Estimated by a model fitted to DFT

[surrogate r2SCAN+rVV10] cubic AuZn (100)/thortveitite-type In2Si2O7 (010) interface (remark: this method failed a lab check: work of separation): work of separation = 2.14 J/m²
[surrogate r2SCAN+rVV10] cubic LaPt2 (110)/monoclinic Cu2SnS3 (010) interface (remark: this method failed a lab check: work of separation): work of separation = 2.37 J/m²
[surrogate r2SCAN+rVV10] fcc Pd (100)/cubic TmMg (110) interface: work of separation = 4.61 J/m²
[surrogate r2SCAN+rVV10] rhombohedral MoB2 (01-12)/hexagonal K3Sb (10-10) interface (remark: this method failed a lab check: work of separation): work of separation = 1.27 J/m²
[surrogate r2SCAN+rVV10] scheelite-type CaZnF4 (001)/rock-salt SrPo (100) interface: work of separation = 0.63 J/m²
[surrogate r2SCAN+rVV10] tetragonal Zr2Ni (101)/hexagonal La (0001) interface: work of separation = 2.47 J/m²
[surrogate r2SCAN+rVV10] hexagonal Tm (0001)/cubic BeS (111)B interface (remark: this method failed a lab check: work of separation): work of separation = 2.09 J/m²
[surrogate r2SCAN+rVV10] D03 LaMg3 (100)/cubic NbC (100) interface: work of separation = 1.79 J/m²
[surrogate r2SCAN+rVV10] Fm-3m ScAs(100) on I4/mcm AgAuF4(100) (remark: this method failed a lab check: work of separation): work of separation = 2.41 J/m²
[surrogate r2SCAN+rVV10] cubic CsF (100)/rhombohedral RbSmS2 (0001) interface: work of separation = 0.23 J/m²
[surrogate r2SCAN+rVV10] fluorite-type NiSi2 (110)/hexagonal C (0001) interface: work of separation = 0.35 J/m²
[surrogate r2SCAN+rVV10] MoSi2-type TaNi2 (112)/rock-salt MgO (100) interface (remark: this method failed a lab check: work of separation): work of separation = 1.26 J/m²
[surrogate r2SCAN+rVV10] hexagonal TaB2 (10-11)/hexagonal Ru (10-11) interface: work of separation = 4.55 J/m²
[surrogate r2SCAN+rVV10] Ag (111) in contact with NiGe (210) (MnP structure) (remark: this method has passed no lab check, and failed one on pairs that react): work of separation = 1.88 J/m²
[surrogate r2SCAN+rVV10] cubic YB12 (100)/cubic Cu3TaS4 (100) interface (remark: this method failed a lab check: work of separation): work of separation = 1.2 J/m²
[surrogate r2SCAN+rVV10] Pm-3m Cu3Au(111) on I4/mmm TiH2(101): work of separation = 2.13 J/m²
[surrogate r2SCAN+rVV10] tetragonal WSi2 (001)/α-W (110) interface: work of separation = 4.81 J/m²
[surrogate r2SCAN+rVV10] Sc (0001) in contact with Ti-terminated TiB2 (0001) (aluminium diboride structure) (remark: this method has passed no lab check, and failed one on pairs that react): work of separation = 3.45 J/m²
[surrogate r2SCAN+rVV10] hexagonal ZrB2 (0001)/cubic Cu3Au (110) interface: work of separation = 3.73 J/m²
[surrogate r2SCAN+rVV10] Pt3Sn (111) in contact with Ti-terminated PbTiO3 (100) (tetragonal perovskite structure) (remark: this method failed a lab check: a work of adhesion's change between two substrates): work of separation = 1.1 J/m²
[surrogate r2SCAN+rVV10] C2/m Ta2Te3(20-1) on I4/mcm Hf2Ge(112): work of separation = 1.35 J/m²
[surrogate r2SCAN+rVV10] rhombohedral RbHoS2 (10-14)/rhombohedral NaHF2 (01-12) interface: work of separation = 0.39 J/m²
[surrogate r2SCAN+rVV10] cubic ZnSe (111)A/orthorhombic BaCl2 (001) interface: work of separation = 0.37 J/m²
[surrogate r2SCAN+rVV10] α-Al (100)/cubic Ir (110) interface: work of separation = 5.48 J/m²
[surrogate r2SCAN+rVV10] tetragonal Nb4O5 (100)/cubic ZrRh3 (110) interface: work of separation = 4.28 J/m²
[surrogate r2SCAN+rVV10] rhombohedral Bi2Te3 (0001)/orthorhombic CsS (010) interface: work of separation = 0.24 J/m²
[surrogate r2SCAN+rVV10] Fd-3m MgCu2(110) on P-31m Ta2N(10-10): work of separation = 3.34 J/m²
[surrogate r2SCAN+rVV10] orthorhombic LaYO3 (100)/orthorhombic BaPbO3 (121) interface: work of separation = 1.96 J/m²
[surrogate r2SCAN+rVV10] P4/mmm TaRu(110) on P-6m2 WN(10-12): work of separation = 4.99 J/m²
[surrogate r2SCAN+rVV10] fcc Rh (110)/B2 ErMg (111) interface: work of separation = 4.7 J/m²
[surrogate r2SCAN+rVV10] cubic Li2S (110)/trigonal Si3N4 (10-10) interface: work of separation = 1.85 J/m²
[surrogate r2SCAN+rVV10] bct Pa (110)/cubic CuBr (110) interface (remark: this method failed a lab check: work of separation): work of separation = 2.13 J/m²